CuSc$_{7}$S$_{5}$ [Cmcm, no. 63], (1 3 1) slab
functional: an ML model of the study of adsorption in HSE06 (starting from r2SCAN's structures)
OH adsorption energy (HSE06): -2.42 eV

Fe3Pt4 [C2/m], (31-1) surface
functional: ML-RPBE
*OH adsorption energy ΔE from RPBE: -0.08 eV

YScBiTe [I2$_{1}$2$_{1}$2$_{1}$, no. 24]
functional: ML-r2SCAN+rVV10
enthalpy of formation: -1.20 eV per atom

SrGa$_{4}$Sn$_{2}$ [I4/mcm, no. 140], Ga–Sn antisite pair, charge: 0
functional: ML-r2SCAN
formation energy of a close antisite pair: 0.26 eV

monoclinic HfS$_{3}$(001)/cubic ZrO$_{2}$(110) interface
functional: ML-r2SCAN+rVV10 with HSE06 band edges
hole barrier from HfS$_{3}$ into ZrO$_{2}$: -0.52 eV

non-crystalline Ta$_{0.58}$Cu$_{0.42}$
functional: ML-r2SCAN
remark: a learned potential made the glass; the modulus is about 15% above a fully relaxed glass's
Young modulus: 127 GPa

Ibam Ba2ZnSb2(110) on P63/mmc Na3P(0001)
functional: ML-r2SCAN+rVV10 with HSE06 band edges
hole barrier from Ba$_{2}$ZnSb$_{2}$ into Na$_{3}$P: 0.83 eV

SrMgAl [Imma, no. 74], (1 0 1) slab
functional: ML-RPBE
*CO adsorption energy ΔE from RPBE: -1.09 eV

zinc(II) oxide (ZnO) [P6$_{3}$mc, no. 186], point defect Fe$_{\mathrm{Zn}}$
functional: ML-r2SCAN
remark: further charges may be stable
ε(+1/0) − E$_{v}$: 2.12 eV

lanthanum magnesium oxynitride glass (La$_{0.58}$Mg$_{0.42}$O$_{0.728}$N$_{0.375}$)
functional: an ML model of a learned potential
mass density: 5.06 g/cm³

Au(111) on a ZnWO$_{4}$(010) substrate
functional: ML-r2SCAN+rVV10
remark: this method failed a lab check
work of separation: 0.60 J/m²

indium zinc sulfide (ZnIn$_{2}$S$_{4}$) [I$\bar{4}$, no. 82], point defect Al$_{\mathrm{Zn}}$, in the growth that favours it most
functional: ML-r2SCAN with HSE06 band edges
remark: further charges may be stable
E$_{form}$ (E$_{F}$ at midgap): -0.51 eV